Estimated by a model fitted to DFT

1. Tm (10-11) (P6_3/mmc)/Al (111) (Fm-3m) interface: estimated r2SCAN+rVV10 work of separation 2.52 J/m^2
2. MgPd (111) (Pm-3m)/Sb2S3 (100) (Pnma) interface: estimated r2SCAN+rVV10 (remark: this method failed a lab check: work of separation) work of separation 1.55 J/m^2
3. Ni3P (100) (I-4)/TaNi2 (112) (I4/mmm) interface: estimated r2SCAN+rVV10 work of separation 4.91 J/m^2
4. Fm-3m Ca(110) on P42/mnm MgF2(100): estimated r2SCAN+rVV10 (remark: this method failed a lab check: work of separation) work of separation 0.55 J/m^2
5. SrN2O6 (100) (Pa-3)/NaMgF3 (101) (Pnma) interface: estimated r2SCAN+rVV10 work of separation 0.66 J/m^2
6. ThIr5 (10-10) (P6/mmm)/SrZnF4 (101) (I4_1/a) interface: estimated r2SCAN+rVV10 (remark: this method failed a lab check: work of separation) work of separation 1.99 J/m^2
7. Ta (111) (Im-3m)/ZnSe (111)B (F-43m) interface: estimated r2SCAN+rVV10 (remark: this method failed a lab check: work of separation) work of separation 2.36 J/m^2
8. ScSi (001) (Cmcm)/Au (100) (Fm-3m) interface: estimated r2SCAN+rVV10 work of separation 2.85 J/m^2
9. Mg (10-10) (P6_3/mmc)/ThGe (100) (Fm-3m) interface: estimated r2SCAN+rVV10 work of separation 1.44 J/m^2
10. PtCoO2 (0001) (R-3m)/GaSb (110) (F-43m) interface: estimated r2SCAN+rVV10 (remark: this method failed a lab check: work of separation) work of separation 3.74 J/m^2
11. CrBr3 (0001) (R-3)/Cs2TeCl6 (111) (Fm-3m) interface: estimated r2SCAN+rVV10 work of separation 0.22 J/m^2
12. PtTe2 (0001) (P-3m1)/LaB6 (111) (Pm-3m) interface: estimated r2SCAN+rVV10 work of separation 0.66 J/m^2
13. Ir2P (110) (Fm-3m)/Bi2GeO5 (100) (Cmc2_1) interface: estimated r2SCAN+rVV10 (remark: this method failed a lab check: work of separation) work of separation 1.55 J/m^2
14. Pm-3m YPd3(111) on I4/mmm VNi3(112): estimated r2SCAN+rVV10 work of separation 3.78 J/m^2
15. In (101) coating on SnO2 (100): estimated r2SCAN+rVV10 (remark: this method failed a lab check: a work of adhesion's change between two substrates) work of separation 1.01 J/m^2
16. NiAl(110) on NiSi2(111) (fluorite structure): estimated r2SCAN+rVV10 (remark: this method has passed no lab check, and failed one on pairs that react) work of separation 2.47 J/m^2